ML estimates for known or invented materials (not first-principles results)

Compound  Theory  Remark  Ideal work of separation [J/m2]
Immm RbO(011)/Pna21 HgSiN2(100)  ML-r²SCAN+rVV10  this method failed a lab check  0.81
P63/mmc manganese arsenide (10-10)/F-43m gallium arsenide (110), coincidence cell 2  ML-r²SCAN+rVV10  this method failed a lab check  1.13
P4/nmm bismuth oxyfluoride (001)/Aea2 Si2CN4(100)  ML-r²SCAN+rVV10  this method failed a lab check  1.04
P63/mmc Mg(10-11) on Pa-3 MgTe2(100)  ML-r²SCAN+rVV10  this method failed a lab check  1.22
Fm-3m sodium bromide (100)/Fm-3m sodium selenide (111)  ML-r²SCAN+rVV10  this method failed a lab check  0.29
F-43m silicon carbide (111)B/Pmc21 AlInN2(100) [wurtzite (11-20)]  ML-r²SCAN+rVV10  this method failed a lab check  3.37
P63/mmc ruthenium(10-10)/F-43m silver iodide (100)  ML-r²SCAN+rVV10  this method failed a lab check  1.66
Fm-3m sodium selenide (110)/Fm-3m cobalt disilicide (111), coincidence cell 2  ML-r²SCAN+rVV10  this method failed a lab check  0.91
F-43m InP(110) on I-42d CuAlS2(101)  ML-r²SCAN+rVV10  this method failed a lab check  0.75
I41/amd hafnium silicate (100)/P4/nmm BaHfN2(001)  ML-r²SCAN+rVV10  this method failed a lab check  0.51
P-3m1 Ag2BaS2(10-11)/P42/mnm titanium dioxide (101)  ML-r²SCAN+rVV10  this method failed a lab check  0.69
R32 Ni3S2(10-11) on Cmcm TaB(010)  ML-r²SCAN+rVV10  this method failed a lab check  4.01
P63/mmc tungsten disulfide (0001)/P21 HZO(001) [ferroelectric hafnia (100)]  ML-r²SCAN+rVV10  this method failed a lab check  0.36
P-3m1 BaMg2P2(10-11)/Fm-3m rubidium fluoride (100)  ML-r²SCAN+rVV10  this method failed a lab check  0.58
R-3 CaMgC2O6(10-11)/Fm-3m lithium iodide (100)  ML-r²SCAN+rVV10  this method failed a lab check  0.45
R-3m RbLaO2(0001)/P3121 tellurium(10-10)  ML-r²SCAN+rVV10  this method failed a lab check  0.33
P-6m2 tungsten carbide (10-10)/I41/amd hafnium silicate (110)  ML-r²SCAN+rVV10  this method failed a lab check  0.85
P63/mmc chromium aluminum carbide (10-10)/F-43m gallium arsenide (100), coincidence cell 2  ML-r²SCAN+rVV10  this method failed a lab check  1.48
I41/amd tungsten monoboride (001)/Fm-3m lanthanum monosulfide (100)  ML-r²SCAN+rVV10  this method failed a lab check  1.99
C2/m niobium diarsenide (20-1)/Fm-3m thorium mononitride (100)  ML-r²SCAN+rVV10  this method failed a lab check  2.32
R-3 zinc metatitanate (0001)/F-43m zinc sulfide (110), coincidence cell 3  ML-r²SCAN+rVV10  this method failed a lab check  0.73
Pnma lanthanum yttrium oxide (100)/Fm-3m cesium hydride (100)  ML-r²SCAN+rVV10  this method failed a lab check  0.53
Pm-3n V3Sb(110)/I4/mmm diplatinum silicide (101)  ML-r²SCAN+rVV10  this method failed a lab check  4.65
Cmcm CaAg(010) on P63/mmc Pm(0001)  ML-r²SCAN+rVV10  this method failed a lab check  1.45
I4/mmm TaNi2(110) on P-6m2 LiPd(10-10)  ML-r²SCAN+rVV10  this method failed a lab check  3.75
Ibam silicon diselenide (110)/Pnma barium disilicate (100)  ML-r²SCAN+rVV10  this method failed a lab check  0.19
F-43m aluminum phosphide (100)/Pnma yttrium fluoride (010)  ML-r²SCAN+rVV10  this method failed a lab check  0.79
R-3c neodymium aluminate (11-20)/F-43m beryllium telluride (110)  ML-r²SCAN+rVV10  this method failed a lab check  1.41
P4/mmm TiAlN2(001) [rock salt (100)]/Fd-3m magnesium aluminate (100)  ML-r²SCAN+rVV10  this method failed a lab check  2.54
F-43m gallium phosphide (110)/Immm Ti3B4(001)  ML-r²SCAN+rVV10  this method failed a lab check  2.51
I4/mcm BaTe2(101) on Pnma BaI2(101)  ML-r²SCAN+rVV10  this method failed a lab check  0.52
R-3m Bi(0001) on Pnma TiB(101)  ML-r²SCAN+rVV10  this method failed a lab check  2.19